Machine-learning estimates, not calculations

According to estimated HSE, the complex formed by the fluorine interstitial and the vanadium interstitial in Ge has an E_bind (energy released on pairing) for Fermi energy at the valence band edge of 0.71 eV.

At the ML-predicted HSE06 level, the N_O-Zn_Ti pair in tetragonal SrTiO3 (space group I4/mcm) shows a charge-conserving binding energy for N_O(+4) + Zn_Ti(-2) → N_O–Zn_Ti(+2) of 1.04 eV.

At the ML-predicted HSE06 level, a gallium atom occupying a tin site beside calcium replacing a tin atom in rutile SnO2 (space group P42/mnm) shows a fixed-charge binding energy for Ca_Sn(0) + Ga_Sn(0) → Ca_Sn–Ga_Sn(0) of 1.13 eV.

According to ML-estimated HSE06, beryllium on the carbon site next to indium replacing a carbon atom in cubic diamond (C) has a complex binding energy with E_F at the conduction band's bottom of -1.88 eV.